Predictions of a model fitted to DFT for possibly hypothetical materials.

[ML-r²SCAN] amorphous Si85Ta15 oxynitride with 12% N (remark: a learned potential made the glass): predicted gap with tail states = 2.90 eV
[ML-r2SCAN+rVV10] Fm-3m Ag(111) on Im-3 IrSb3(110) (remark: this method failed a lab check): work of separation = 1.63 J/m²